Output of a DFT surrogate for known or invented materials

We ran ML-r²SCAN+rVV10 with HSE06 band edges on R3m BaTiO3(11-20) on P-3m1 SrMg2Bi2(0001) and found that its valence band offset (film relative to the substrate) is -4.01 eV.
We ran ML-r²SCAN+rVV10 with HSE06 band edges on the orthorhombic SrGd<sub>2</sub>O<sub>4</sub> (001)/rhombohedral Al<sub>2</sub>O<sub>3</sub> (11-23) interface, lattice match 2 (remark: 4f levels left out) and found that its valence band offset (film relative to the substrate) is 0.97 eV.
When the tetragonal SnO (001)/orthorhombic Bi<sub>2</sub>S<sub>3</sub> (100) interface is calculated with ML-r²SCAN+rVV10 with HSE06 band edges, the valence band offset (film relative to the substrate) is 1.55 eV.
When the tetragonal BaTiO<sub>3</sub> (110)/rhombohedral AlF<sub>3</sub> (10-14) interface is calculated with ML-r²SCAN+rVV10 with HSE06 band edges, the valence band offset (film relative to the substrate) is 3.66 eV.
We ran ML-r²SCAN+rVV10 with HSE06 band edges on Fd-3m La2Zr2O7(110) on Fd-3m Gd2Sn2O7(110) (remark: 4f levels left out) and found that its valence band offset (film relative to the substrate) is 0.08 eV.
When P-31m CaSb2O6(11-20) on P2/c MgWO4(010) is calculated with ML-r²SCAN+rVV10 with HSE06 band edges, the valence band offset (film relative to the substrate) is -0.28 eV.
When the rhombohedral NaYS<sub>2</sub> (10-14)/monoclinic Ga<sub>2</sub>O<sub>3</sub> (100) interface is calculated with ML-r²SCAN+rVV10 with HSE06 band edges, the valence band offset (film relative to the substrate) is 2.08 eV.
When P-3m1 CaO2H2(0001) on I4/mmm KAgO(101) is calculated with ML-r²SCAN+rVV10 with HSE06 band edges, the valence band offset (film relative to the substrate) is -2.00 eV.
We ran ML-r²SCAN+rVV10 with HSE06 band edges on the trigonal MgAl<sub>2</sub>C<sub>2</sub> (0001)/orthorhombic Ta<sub>3</sub>N<sub>5</sub> (110) interface and found that its valence band offset (film relative to the substrate) is 1.30 eV.
We ran ML-r²SCAN+rVV10 with HSE06 band edges on the rhombohedral Sr<sub>2</sub>NI (0001)/trigonal BaZnO<sub>2</sub> (01-12) interface and found that its valence band offset (film relative to the substrate) is 0.52 eV.
We ran ML-r²SCAN+rVV10 with HSE06 band edges on the cubic PbSe (110)/tetragonal PtS (101) interface and found that its valence band offset (film relative to the substrate) is 0.41 eV.
When the cubic RbI (110)/tetragonal HfSiO<sub>4</sub> (101) interface is calculated with ML-r²SCAN+rVV10 with HSE06 band edges, the valence band offset (film relative to the substrate) is 1.37 eV.
We ran ML-r²SCAN+rVV10 with HSE06 band edges on the cubic Ar (100)/orthorhombic Ba<sub>3</sub>GeO (010) interface and found that its valence band offset (film relative to the substrate) is -7.25 eV.
When the rhombohedral ZnPdF<sub>6</sub> (01-12)/monoclinic BiO<sub>2</sub> (11-1) interface is calculated with ML-r²SCAN+rVV10 with HSE06 band edges, the valence band offset (film relative to the substrate) is -2.23 eV.
We ran ML-r²SCAN+rVV10 with HSE06 band edges on the tetragonal ZnP<sub>2</sub> (001)/triclinic CaGe<sub>2</sub>O<sub>5</sub> (100) interface and found that its valence band offset (film relative to the substrate) is 2.91 eV.
We ran ML-r²SCAN+rVV10 with HSE06 band edges on the cubic Xe (110)/HfO<sub>2</sub> (110) (Pca2<sub>1</sub>) interface and found that its valence band offset (film relative to the substrate) is -1.20 eV.
When cubic Tl₂PtCl₆ (100) covered by cubic NaCl (100) is calculated with ML-r²SCAN+rVV10 with HSE06 band edges, the valence band offset (film relative to the substrate) is -0.78 eV.
We ran ML-r²SCAN+rVV10 with HSE06 band edges on the tetragonal SnO (001)/orthorhombic LaRhO<sub>3</sub> (001) interface and found that its valence band offset (film relative to the substrate) is 1.02 eV.
When R-3m RbHoS2(10-14) on R-3m RbTbSe2(10-11) is calculated with ML-r²SCAN+rVV10 with HSE06 band edges (remark: 4f levels left out), the valence band offset (film relative to the substrate) is -0.18 eV.
When the rhombohedral Bi<sub>2</sub>Se<sub>3</sub> (0001)/monoclinic Sb<sub>2</sub>AsS<sub>2</sub> (20-1) interface is calculated with ML-r²SCAN+rVV10 with HSE06 band edges, the valence band offset (film relative to the substrate) is -1.11 eV.
When the cubic Bi<sub>12</sub>SiO<sub>20</sub> (110)/tetragonal GeO<sub>2</sub> (100) interface, lattice match 3 is calculated with ML-r²SCAN+rVV10 with HSE06 band edges, the valence band offset (film relative to the substrate) is 2.52 eV.
When rhombohedral RbErS₂ (0001) covered by rhombohedral LiCoO₂ (0001) is calculated with ML-r²SCAN+rVV10 with HSE06 band edges (remark: 4f levels left out), the valence band offset (film relative to the substrate) is -0.40 eV.
We ran ML-r²SCAN+rVV10 with HSE06 band edges on the hexagonal CdSe (11-20)/TiO<sub>2</sub> (101) (I4<sub>1</sub>/amd) interface and found that its valence band offset (film relative to the substrate) is 2.36 eV.
We ran ML-r²SCAN+rVV10 with HSE06 band edges on P-3m1 CaI2(0001) on Cmc21 SrBi2Ta2O9(100) and found that its valence band offset (film relative to the substrate) is 1.46 eV.